Values estimated by a neural network for materials that may not exist.

[ML-r2SCAN] Ba5(BO3)3I in C2221 (remark: without LO-TO splitting): highest Γ-point phonon frequency = 1306 cm⁻¹
[ML-r2SCAN+U] Sr3CaMn2O8 in P4mm (remark: without LO-TO splitting): highest Γ-point phonon frequency = 674 cm⁻¹
[ML-r2SCAN+U] UWSe6 in P1 (remark: without LO-TO splitting): highest Γ-point phonon frequency = 283 cm⁻¹
[ML-r2SCAN] Ca3Mg3(AsO4)4 in P21/c (remark: without LO-TO splitting): highest Γ-point phonon frequency = 906 cm⁻¹
[ML-r2SCAN] La6Y18Mo3WO48 in R-3 (remark: without LO-TO splitting): highest Γ-point phonon frequency = 764 cm⁻¹
[ML-r2SCAN+U+rVV10] vacancy-ordered double perovskite Rb2MoBr6 (remark: without LO-TO splitting): highest Γ-point phonon frequency = 233 cm⁻¹
[ML-r2SCAN+U+rVV10] Mn(NH2)2 in P42/nmc (remark: without LO-TO splitting): highest Γ-point phonon frequency = 3550 cm⁻¹
[ML-r2SCAN] SrBeS2 in P-4m2 (remark: without LO-TO splitting): highest Γ-point phonon frequency = 544 cm⁻¹
[ML-r2SCAN+U] BiVWO6 in P42nm (remark: without LO-TO splitting): highest Γ-point phonon frequency = 829 cm⁻¹
[ML-r2SCAN] Ru2AuCl4F11 in P-1 (remark: without LO-TO splitting): highest Γ-point phonon frequency = 742 cm⁻¹
[ML-r2SCAN+U] Sr2MnZrO6 in P21/c (remark: without LO-TO splitting): highest Γ-point phonon frequency = 814 cm⁻¹
[ML-HSEsol] MgRh2O4 in Pnma (remark: without LO-TO splitting): highest Γ-point phonon frequency = 707 cm⁻¹
[ML-r2SCAN] Fe8GeAu7 in P-62m (remark: without LO-TO splitting): highest Γ-point phonon frequency = 250 cm⁻¹
[ML-r2SCAN] YbMn4Au2O2 in C2/m (remark: without LO-TO splitting): highest Γ-point phonon frequency = 488 cm⁻¹
[ML-r2SCAN] VPd5 in Cmmm (remark: without LO-TO splitting): highest Γ-point phonon frequency = 227 cm⁻¹
[ML-r2SCAN+U] Cr2As4O13 in P-1 (remark: without LO-TO splitting): highest Γ-point phonon frequency = 994 cm⁻¹
[ML-r2SCANh] Mn2CdSnSe4 in Pmn21 (remark: without LO-TO splitting): highest Γ-point phonon frequency = 223 cm⁻¹
[ML-r2SCAN] zircon-type GdVO4 (remark: without LO-TO splitting): highest Γ-point phonon frequency = 901 cm⁻¹
[ML-HSE06] RbRhSeS in R3m (remark: without LO-TO splitting): highest Γ-point phonon frequency = 321 cm⁻¹
[ML-r2SCAN+U+rVV10] La7Mo7O30 in P-1 (remark: without LO-TO splitting): highest Γ-point phonon frequency = 888 cm⁻¹
[ML-r2SCAN+rVV10] BaMgTe2 in I-42d (remark: without LO-TO splitting): highest Γ-point phonon frequency = 264 cm⁻¹
[ML-r2SCAN] MgZn2Se3 in P-421m (remark: without LO-TO splitting): highest Γ-point phonon frequency = 313 cm⁻¹
[ML-r2SCAN] Sc2Ti2Zn5GaNi5 in Cm (remark: without LO-TO splitting): highest Γ-point phonon frequency = 289 cm⁻¹
[ML-r2SCAN] Cu6TaVSe8 in P-4m2 (remark: without LO-TO splitting): highest Γ-point phonon frequency = 343 cm⁻¹
[ML-r2SCAN+rVV10] Si3GeSeS8 in C2221 (remark: without LO-TO splitting): highest Γ-point phonon frequency = 618 cm⁻¹
[ML-r2SCAN+rVV10] C10H16Te4Cr2 in P-1 (remark: without LO-TO splitting): highest Γ-point phonon frequency = 3095 cm⁻¹
[ML-r2SCAN] Ba3PrIrO6 in R-3c (remark: without LO-TO splitting): highest Γ-point phonon frequency = 539 cm⁻¹
[ML-r2SCAN+rVV10] LiBaAs in P63/mmc (remark: without LO-TO splitting): highest Γ-point phonon frequency = 369 cm⁻¹
[ML-r2SCAN+rVV10] K3Rb2Bi6As4 in C2/c (remark: without LO-TO splitting): highest Γ-point phonon frequency = 209 cm⁻¹
[ML-r2SCAN+rVV10] Cs2Sr2BiSb in P4mm (remark: without LO-TO splitting): highest Γ-point phonon frequency = 137 cm⁻¹
[ML-r2SCAN+D4] Cd(C5H3S2N2)(N3) in P21/c (remark: without LO-TO splitting): highest Γ-point phonon frequency = 3264 cm⁻¹
[ML-r2SCAN] KCaGd3Y2O5Cl6 in P31m (remark: without LO-TO splitting): highest Γ-point phonon frequency = 529 cm⁻¹